| compound | symmetry | functional | estimated electronic band gap [eV] |
|---|---|---|---|
| TaNb2Mo3 | P-3m1 | ML-DFT-r2SCAN | 0.00 |
| AcFe2H6 | P21/m | ML-DFT-r2SCAN | 0.08 |
| Gd3NaO5 | P-3m1 | ML-DFT-r2SCAN | 3.88 |
| OSc3Zn | Pm-3m, #221 | ML-DFT-r2SCAN | 0.00 |
| Cu2F12NbY | C2/c, #15 | ML-DFT-r2SCAN | 1.68 |
| B8BeFe9Mn6 | Amm2, #38 | ML-DFT-r2SCAN | 0.00 |
| ordered Mg0.5Cd0.5P2 | F222, #22 | ML-r²SCAN+rVV10 | 1.43 |
| Al3HfPt | I4mm, #107 | ML-DFT-PBEsol | 0.00 |